hexagonal Si3N4(10-10) covered by orthorhombic Ni2Si(101) by ML-r2SCAN+rVV10 (remark: this method failed a lab check) → work of interfacial separation 2.6 J/m2
F-43m ZnSe(110) on P3121 Te(10-10) by ML-r2SCAN+rVV10 (remark: this method failed a lab check) → work of interfacial separation 0.2 J/m2
cubic YB6(110) covered by cubic CdTe(111)B by ML-r2SCAN+rVV10 (remark: this method failed a lab check) → work of interfacial separation 1.2 J/m2
cubic YB6(111) covered by cubic Fe(111) by ML-r2SCAN+rVV10 (remark: this method failed a lab check) → work of interfacial separation 2.8 J/m2
Pnma LaInO3(001) on I4/mmm Ba2SnO4(001) by ML-r2SCAN+rVV10 (remark: this method failed a lab check) → work of interfacial separation 0.8 J/m2
cubic V3Sb(110) covered by orthorhombic ZnSiN2(120) by ML-r2SCAN+rVV10 (remark: this method failed a lab check) → work of interfacial separation 4.4 J/m2
orthorhombic CaH2(100) covered by WC-type ZrTe(10-10) by ML-r2SCAN+rVV10 (remark: this method failed a lab check) → work of interfacial separation 0.4 J/m2
Fm-3m NaBr(110) on P63/mmc Ti(0001) by ML-r2SCAN+rVV10 (remark: this method failed a lab check) → work of interfacial separation 1.1 J/m2
tetragonal Ba2SnO4(001) covered by bcc Cr(100) by ML-r2SCAN+rVV10 (remark: this method failed a lab check) → work of interfacial separation 0.9 J/m2
tetragonal TiAlN2(110) [rock salt (100)] covered by rock-salt NbN(100) by ML-r2SCAN+rVV10 (remark: this method failed a lab check) → work of interfacial separation 2.6 J/m2
P21/c Ba2TiO4(010) on P-62m SrP(10-10) by ML-r2SCAN+rVV10 (remark: this method failed a lab check) → work of interfacial separation 1.0 J/m2
hexagonal GaN(10-10) covered by cubic Mg3NF3(100) by ML-r2SCAN+rVV10 (remark: this method failed a lab check) → work of interfacial separation 1.6 J/m2
cubic Xe(111) covered by tetragonal NbAs(001) by ML-r2SCAN+rVV10 (remark: this method failed a lab check) → work of interfacial separation 0.3 J/m2
P63/mmc Co(0001) on P-3m1 Nb2C(0001) by ML-r2SCAN+rVV10 (remark: this method failed a lab check) → work of interfacial separation 5.1 J/m2
cubic CaO(100) covered by hexagonal CuAlO2(10-10) by ML-r2SCAN+rVV10 (remark: this method failed a lab check) → work of interfacial separation 0.6 J/m2
tetragonal LaOF(001) covered by B1 NdTe(100) by ML-r2SCAN+rVV10 (remark: this method failed a lab check) → work of interfacial separation 0.9 J/m2